Estimates, from a fitted model

For each compound: ML-estimated optical dielectric constant; ML-estimated modulus of rigidity [GPa]; ML-estimated static dielectric constant
Ge2In2Te4Se0.95O0.05 (No. 166) | 20.4, 17, 58
Ni0.85Sm0.4Y1.6Se4 (No. 12) | 9.8, 34, 20.7
AgFeSe4SiTl | 7.3, 13, 13.3
Te0.97Ge0.03I | 11.3, 7.9, 18.9
P2PbSe6 | 8.3, 12, 19.7
CrP2S6 | 6.3, 14, 8.2
CeCr3Se6 | 12.2, 36, 19.0
Ag4Cl18Re2Zn3 | 3.58, 8, 6.2